Machine-learning estimates, not calculations

crystal & method & remark & result \\
\hline
P63/mmc Zr(0001) on P63mc CdSe(10-10) & ML-r2SCAN+rVV10 & this method failed a lab check: work of separation & interface separation energy 1.92 J/m^2 \\
Pt$_3$Ge(101) with a FePt(101) overlayer & ML-r2SCAN+rVV10 & - & interface separation energy 3.54 J/m^2 \\
InAs(110) with an InOF(101) overlayer & ML-r2SCAN+rVV10 & - & interface separation energy 0.88 J/m^2 \\
P21/c LaTaO4(100) on P63/m Si3N4(10-10) & ML-r2SCAN+rVV10 & - & interface separation energy 2.47 J/m^2 \\
BeTe(100) with a SrHfO$_3$(001) overlayer & ML-r2SCAN+rVV10 & - & interface separation energy 1.72 J/m^2 \\
InSe(0001) [P6$_3$/mmc] with a NaYS$_2$(10$\bar{1}$1) overlayer & ML-r2SCAN+rVV10 & - & interface separation energy 0.23 J/m^2 \\
ScVO$_4$(101) with a Ca$_3$PN(110) overlayer & ML-r2SCAN+rVV10 & - & interface separation energy 1.78 J/m^2 \\
polar orthorhombic ZrO$_2$(110) with a TaP(103) overlayer & ML-r2SCAN+rVV10 & this method failed a lab check: work of separation & interface separation energy 1.5 J/m^2 \\
Ca$_4$Bi$_2$O(001) with a HoMg(100) overlayer & ML-r2SCAN+rVV10 & this method failed a lab check: work of separation & interface separation energy 1 J/m^2 \\
P63/mmc Nb2GaC(0001) on Pnma MoGe2(001) & ML-r2SCAN+rVV10 & - & interface separation energy 4.24 J/m^2 \\
P6/mmm YSi2(11-20) on I4/mmm MoSi2(110) & ML-r2SCAN+rVV10 & - & interface separation energy 2.47 J/m^2 \\
TiIr$_3$(100) with a HfB$_{12}$(111) overlayer & ML-r2SCAN+rVV10 & - & interface separation energy 6.09 J/m^2 \\
Fm-3m Co(110) on P4/nmm CaHCl(001) & ML-r2SCAN+rVV10 & this method failed a lab check: work of separation & interface separation energy 0.43 J/m^2 \\
tetragonal MoO$_2$(100) with a Mo$_5$Si$_3$(110) overlayer & ML-r2SCAN+rVV10 & - & interface separation energy 2.6 J/m^2 \\
TaB(001) with an Y$_4$C$_5$(010) overlayer & ML-r2SCAN+rVV10 & - & interface separation energy 3.64 J/m^2 \\
ScAlN$_2$(100) [wurtzite (11-20)] with a FeAs$_2$(010) overlayer & ML-r2SCAN+rVV10 & - & interface separation energy 1.53 J/m^2 \\
AgCu$_2$PS$_4$(110) with a Pt$_2$Ge$_3$(100) overlayer & ML-r2SCAN+rVV10 & this method failed a lab check: work of separation & interface separation energy 1.13 J/m^2 \\
cubic CdS(100) with a PtSn(10$\bar{1}$0) overlayer & ML-r2SCAN+rVV10 & this method failed a lab check: work of separation & interface separation energy 1.09 J/m^2 \\
SrAu$_2$O$_4$(112) with a Zr$_2$Si(101) overlayer & ML-r2SCAN+rVV10 & this method failed a lab check: work of separation & interface separation energy 5.66 J/m^2 \\
V$_2$C(110) with an Ir(110) overlayer & ML-r2SCAN+rVV10 & - & interface separation energy 6.95 J/m^2 \\
TiW(100) [bcc (100)] with a Mo$_3$Si(100) overlayer & ML-r2SCAN+rVV10 & - & interface separation energy 4.77 J/m^2 \\
Ce(111) on Al-ended Ta2AlC(0001) (211 MAX structure) & ML-r2SCAN+rVV10 & this method has passed no lab check, and failed one on pairs that react & work of interfacial separation per unit area 2.8 J/m^2 \\
GaP(100) with a ScPd$_3$(100) overlayer & ML-r2SCAN+rVV10 & this method failed a lab check: work of separation & interface separation energy 3.05 J/m^2 \\
Re(10$\bar{1}$0) with a NbAs(101) overlayer & ML-r2SCAN+rVV10 & - & interface separation energy 4.07 J/m^2 \\